Every entry in this file is a machine-learned estimate of what the listed functional would return, not a calculated or measured result. Some random noise has been added.

Going by surrogate r2SCAN+rVV10, the impurity-modified work of separation for Ni(001) on B-type pentoxide-structured Nb₂O₅(110) with H at a dose of 4.1e14 cm^-2 where the two meet (remark: this method failed a lab check: a work of adhesion's change between two substrates) should be 1.4 J/m^2.
When the W(110)/niobium monoxide-structured NbO(110) junction incorporating Cl at a coverage of 0.86 ML (remark: this method has passed no lab check, and failed one on pairs that react) is treated with surrogate r2SCAN+rVV10, the impurity-modified work of separation is 2.0 J/m^2.
Using surrogate DFT (r2SCAN), we find that the impurity-modified work of separation for an overlayer of Sn(100) on caesium chloride-structured RuSi(110) with 10.5 Cr atoms per square nanometre at the buried interface (remark: not checked against measurements) is 2.9 J/m^2.
For the Pd(111)/C-ended tungsten carbide-structured WC(0001) junction incorporating B at 6.8 atoms per nm² (remark: this method has passed no lab check, and failed one on pairs that react), surrogate r2SCAN+rVV10 gives the work of adhesion (energy per area to part the interface into relaxed surfaces, leaving the impurity where the energy is lower) as 2.3 J/m^2.
Next is Ba(110) on CuAl2-structured Ta₂Si(112) with 5.0e14 atoms/cm² of Ti between them (remark: not checked against measurements), where surrogate DFT (r2SCAN) puts the relaxed work of separation at 1.3 J/m^2.
Question: For Sb(0001) on Mo-ended cubic perovskite-structured SrMoO₃(001) with P at an areal density of 13.5 nm^-2 trapped beneath the film (remark: this method has passed no lab check, and failed one on pairs that react), what is the relaxed separation work in surrogate r2SCAN+rVV10? Answer: 0.6 J/m^2.
The surrogate DFT (r2SCAN) functional places the relaxed work of separation (cost per unit area of detaching the film, with the impurity on the more favourable face) for the RuAl(110)/ZrO₂(111) (baddeleyite type) interface with Cr at a coverage of 1/2 ML (remark: not checked against measurements) at 1.6 J/m^2.
Our surrogate r2SCAN+rVV10 estimate of the relaxed work of separation for the Mo(110)/pseudobrookite-structured Ta₃N₅(110) boundary decorated with H at 4.4 atoms per nm² (remark: this method failed its lab check) is about 2.0 J/m^2.
What does surrogate DFT (r2SCAN) give for the work of separation after relaxation of rock salt-structured TiN(110) coated with Nb(110), with Si at 11.3 atoms per nm² at the boundary (remark: not checked against measurements)? 2.8 J/m^2.
If you need the work of separation for Hf-ended orthorhombic perovskite-structured SrHfO₃(010) coated with TiAl(101), with C at a dose of 6.5e14 cm^-2 at the boundary (remark: this method failed a lab check: a work of adhesion's change between two substrates), surrogate r2SCAN+rVV10 gives 1.62 J/m^2.
